Surrogate-model predictions

Q: What does ML-predicted r²SCAN+rVV10 give for Ta(110) (Im-3m) grown on Si2N2O(110) (Cmc2_1) (remark: this method failed a lab check: work of separation)?
A: The ideal work of separation is 2.68 J/m2.

Q: What does ML-predicted r²SCAN+rVV10 give for BaI2(101) (Pnma) grown on Y3GaO6(110) (Cmc2_1)?
A: The ideal work of separation is 0.91 J/m2.

Task: estimate the ML-predicted r²SCAN+rVV10 result for I213 Hg3S2Cl2(100) on P4/nmm BiOCl(001).
Answer: ideal work of separation 0.23 J/m2

Task: estimate the ML-predicted r²SCAN+rVV10 result for YOF(0001) (R-3m) grown on AlAsO4(0001) (P3_121).
Answer: ideal work of separation 0.91 J/m2